However they are worded, all statements below give machine-learned estimates of the named method's results, not calculations or measurements. Some random noise has been added.

In ML-estimated HSE06, the trapping energy (energy released when the neutral cluster binds one more neutral interstitial) associated with a single S interstitial attached to a dopant-vacancy complex of composition In3V in Ge (Fd-3m) is 4.21 eV.
The ML-estimated r2SCAN prediction for the solute segregation energy (energy with the dopant at its preferred interface site less that with it in the semiconductor) of one Bi atom in place of a host Si atom at the plane of contact between LaCu2 (relaxed from COD 1524225) and SiGe(001) (remark: an idealized interface) is about -1.8 eV.
For a system consisting of the Ga_Ge substitutional defect as a nearest neighbour of Fe at an interstitial site in SiGe, the ML-estimated HSE06 pair stabilization energy (energy saved by combining two neutral defects into a neutral complex) is 0.87 eV.
Property: defect-defect binding energy; system: the nearest-neighbour configuration of H substituting for N and vanadium at a site normally held by Si in β-Si3N4 (remark: all defects neutral); ML-estimated HSE06 value: 4.1 eV.
The ML-estimated HSE06 prediction for the pairwise binding energy of wurtzite ZnO with Cr on the Zn sublattice sitting right next to the Se_O substitutional defect (remark: all defects neutral) is about 0.50 eV.
Note that the ML-estimated r2SCAN solute segregation energy (energy with the dopant at its preferred interface site less that with it in the semiconductor) for a single Ag interstitial at the boundary between SiGe(110) and a film of SrSi (remark: an idealized interface) is -2.7 eV.
What does ML-estimated HSE06 give for the neutral-pair binding energy (positive when the pair is more stable than its separate neutral parts) of the La-on-Ge substitution immediately neighbouring S substituting for Ge in Ge (Fd-3m)? 2.9 eV.
